Properties predicted by machine learning for real and hypothetical materials (not simulated directly)

Compound; Symmetry; Theory; Result
Ir7Na; No. 225; ML-DFT-r2SCAN; AU 0.34
Rh3NiY3Ge2; No. 189; ML-DFT-r2SCAN; reflectance (λ = 550 nm) 46.5 %
AuPd5Zr6; No. 71; ML-DFT-r2SCAN; cohesive energy 5.42 eV per atom
Au3PdSr2; No. 8; ML-DFT-r2SCAN; absorption cross section per unit volume of a small sphere in water from 400 to 700 nm 20.9 μm²/μm³
Ra2Fe3C8; No. 121; ML-DFT-HSE06; V/N 14.4 Å³ per atom
ReTi3As4; No. 55; ML-DFT-r2SCAN; binding energy per atom relative to free atoms (SOC included) 4.84 eV per atom
Li3BiP2S8; P212121; ML-DFT-HSE06; estimated minimum direct energy gap 3.17 eV
CaLaY2SiRu2Pt; No. 166; ML-DFT-r2SCAN; interband contribution to ε2 at 1.5 eV 21.9